ML estimates for real and hypothetical materials:

* AlGaAs2(110) with a Mg2Au overlayer: ML-r²SCAN interfacial energy 0.53 J/m2
* BiHoK4S8Y2 (space group Pnnm): ML-r2SCAN+rVV10 mh* 1.09 m_e
* CuFeH2O6P2 (space group I-42d): ML-r2SCAN+U elastic shear modulus 28.5 GPa
* In4Mg3Nb3Re2Zn (space group Cm): ML-r2SCAN+rVV10 bulk modulus 111 GPa